Gd6WO12 [R-3], Nb on W's site, in the growth that favours it most by ML-r²SCAN with HSE06 band edges (remark: further charges may be stable) → formation energy at the VBM for charge state 0 1.47 eV